# Predictions of a model fitted to DFT for materials that may not exist

SnTaHf in #24
functional: ML-r²SCAN
predicted bandgap: 0.00 eV